Neural-network predictions (not first-principles results):

We ran ML-r2SCAN meta-GGA on Mn at infinite dilution in face-centered cubic platinum and found that its solution enthalpy referenced to the pure solute element is -2.15 eV.